Estimates, from a fitted model

compound | ML-estimated cell parameter a [nm]
Ir₀.₈Sn₀.₂O₂ (iridium tin oxide) (#136): 0.4924
NaCoFeF₆ (sodium cobalt iron fluoride) (#136): 0.6297
intermetallic Al₃Sc₀.₃Ti₀.₇ (#221): 0.4080
Al1 Cl1 O3 Sr2 (#129): 0.3879
BaMo₂Si₂ (barium molybdenum silicide) (#139): 0.4706
K₀.₉Ge₀.₁ (potassium germanide) (#194): 0.855
Ag₀.₈₇Fe₀.₈₆V₁.₁₃F₆ (silver iron vanadium fluoride) (#227): 0.787
Ba₂LaTaO₆ (barium lanthanum tantalum oxide) (#87): 0.5994
intermetallic Li₂EuSn (#225): 0.669
MnNb₃Se₆ (manganese niobium selenide) (#182): 0.5804
Al2 Ca1 H4 Ir1 O8 (#88): 0.812
V3KN (Pm-3m): 0.4111
La₂Hf₅N₃ (lanthanum hafnium nitride) (#166): 0.3750
Mn₃Co₀.₂₁Cu₀.₇₉N₀.₈₈ (manganese cobalt copper nitride) (#221): 0.3881
BaZn₀.₂Ge₃Pt₀.₈ (#107): 0.5004
WF₂ (tungsten fluoride) (#136): 0.5279
SH6SiBC2Cl2 (R3c): 1.159
Sr3Ta2ZnO9 (P-3m1): 0.5334
La₈Co₁₈P₁₁ (lanthanum cobalt phosphide) (#187): 0.4219
intermetallic Rb₂Ti₃ (#139): 0.4203
ordered Rb₀.₅Cs₀.₅Br (#166): 0.5722
Mn21Sc2Fe6 (Fm-3m): 0.763
Ge1 Hg1 S4 Tl2 (#121): 0.786
Ge1 In1 Li1 (#216): 0.633
Cd₀.₉Al₀.₁O (cadmium aluminum oxide) (#225): 0.6158
Ag₃.₁₁Pt₃.₁₁Mn₀.₇₃Te₂.₀₅ (silver platinum manganese telluride) (#189): 0.763
Ce₃In₀.₆C₀.₄N₀.₉₂ (#221): 0.5193
Nb4Pd0.014Pt0.126SiSb2 (I4/mcm): 1.038
KV₆Se₈ (potassium vanadium selenide) (#148): 0.806
Tl0.1Ag0.9CrS2 (R3m): 0.4148
Mn₂.₂₅Al₀.₇₅Ga₀.₉₅N₀.₉₄ (manganese aluminum gallium nitride) (#221): 0.3710
NaIr3O4 (Pm-3n): 0.5925